# Surrogate-model predictions

When a dilute Te solute in cobalt metal in Fm-3m is calculated with ML-DFT-r2SCAN, the solution energy relative to the elemental solute is 1.35 eV.

We ran ML-DFT-r2SCAN on a dilute Mo solute in W in Pm-3n and found that its solution energy relative to the elemental solute is 0.04 eV.